Surrogate-model predictions

Crystal	Method	Remark	Work of separation [J/m²]
rhombohedral BaTiO3(11-20) covered by tetragonal YSi2(101)	ML-predicted r2SCAN+rVV10	this method failed a lab check: work of separation	1.18
P6/mmm NbAu2(10-10) on P63/mmc Sr(10-10)	ML-predicted r2SCAN+rVV10	-	2.66
orthorhombic PtO2(010) covered by hexagonal Ti3Se4(10-10)	ML-predicted r2SCAN+rVV10	this method failed a lab check: work of separation	2.6
Pnma BiF3(100) on Pnma BaCu2Se2(101)	ML-predicted r2SCAN+rVV10	-	1.13
monoclinic SrGeO3(11-1) covered by CdSb-type ZnAs(001)	ML-predicted r2SCAN+rVV10	-	0.61
AgMg(110) on InTaO4(010) (wolframite structure)	ML-predicted r2SCAN+rVV10	this method failed a lab check: a work of adhesion's change between two substrates	1.77
I4/mcm Fe2B(001) on Aea2 Si2CN4(100)	ML-predicted r2SCAN+rVV10	this method failed a lab check: work of separation	1.8
cubic MnS(100) covered by tetragonal Nb5Si3(110)	ML-predicted r2SCAN+rVV10	this method failed a lab check: work of separation	2.1
cubic Ca(100) covered by tetragonal Sn(110)	ML-predicted r2SCAN+rVV10	-	1.84
rhombohedral BaTiO3(11-20) covered by cubic SrHg(111)	ML-predicted r2SCAN+rVV10	this method failed a lab check: work of separation	1.06
hexagonal Hf5Ge3(0001) covered by fluorite-type NiSi2(111)	ML-predicted r2SCAN+rVV10	-	3.1
Fm-3m NiSi2(110) on P42/n Hf3Ge(100)	ML-predicted r2SCAN+rVV10	-	3.47